Machine-learning estimates for materials that may not exist (not first-principles results)

[ML-r²SCAN+rVV10] monoclinic La6As3Se2S (C2/m, #12): bulk modulus = 75 GPa